Estimated by a model fitted to DFT

surrogate r2SCAN+rVV10 run on FeAl6(100) [Cmcm]/Ti(0001) [P63/mmc] finished: work of separation = 3.65 J/m²
surrogate r2SCAN+rVV10 run on MnPt(101) [P4/mmm]/PrMg(100) [Pm-3m] finished: work of separation = 2.84 J/m²
surrogate r2SCAN+rVV10 run on CuTe(001) [Pmmn]/BaCu2S2(001) [Pnma] (remark: this method failed a lab check: work of separation) finished: work of separation = 0.57 J/m²
surrogate r2SCAN+rVV10 run on YVO4(110) (zircon structure)/CuAu(101) interface (remark: this method failed a lab check: a work of adhesion's change between two substrates) finished: work of separation = 0.61 J/m²
surrogate r2SCAN+rVV10 run on R-3m KYS2(10-14) on Fm-3m RbBr(110) finished: work of separation = 0.33 J/m²
surrogate r2SCAN+rVV10 run on CoB(210) [Pnma]/Na2S(111) [Fm-3m] (remark: this method failed a lab check: work of separation) finished: work of separation = 0.66 J/m²
surrogate r2SCAN+rVV10 run on MgSiAs2(001) [I-42d]/LuN(100) [Fm-3m] finished: work of separation = 0.55 J/m²
surrogate r2SCAN+rVV10 run on Co(10-10) [P63/mmc]/Cu2ZnSnS4(001) [I-4] (remark: this method failed a lab check: work of separation) finished: work of separation = 2.12 J/m²
surrogate r2SCAN+rVV10 run on Mo3Ge(100) [Pm-3n]/MgI2(0001) [P-3m1] (remark: this method failed a lab check: work of separation) finished: work of separation = 0.55 J/m²
surrogate r2SCAN+rVV10 run on NbGa3(101) [I4/mmm]/Fe2O3(01-12) [R-3c] (remark: this method failed a lab check: work of separation) finished: work of separation = 1.49 J/m²
surrogate r2SCAN+rVV10 run on F-43m GaP(111)A on P63/mmc TlInS2(0001) finished: work of separation = 0.4 J/m²
surrogate r2SCAN+rVV10 run on NbGa3(112) [I4/mmm]/SnWO4(010) [Pnna] (remark: this method failed a lab check: work of separation) finished: work of separation = 1.05 J/m²